Source of all values: a machine-learned model estimating the named method's output, not calculations or measurements. Some random noise has been added.

Here the cumulative binding energy for a single N2Zn2V defect in germanium (remark: all defects neutral) is given by ML-predicted HSE06 as about 5.12 eV.
ML-predicted HSE06 predicts the complex binding energy (sum of the two neutral formation energies minus that of the neutral pair) for Sr on the Si sublattice and Hf at an interstitial site in adjacent positions in the SiGe lattice to be 2.8 eV.
Within the ML-predicted HSE06 approximation, the interstitial-to-cluster binding energy for silicon containing the Ag_i defect attached to the dopant-decorated vacancy Se4V (remark: all defects neutral) takes the value about 1.8 eV.
If ML-predicted HSE06 is used for one Li atom in place of a host Ge atom and an extra Zn atom between lattice sites on neighbouring sites in germanium, the resulting neutral-pair binding energy is about 2.2 eV.
Method: ML-predicted HSE06; property: binding energy (energy released when two neutral defects form a neutral pair); structure: Au at an interstitial site in the first coordination shell of the Na_Ge substitutional defect in SiGe, ordered as zinc blende (the real alloy is random); value: 3.3 eV.
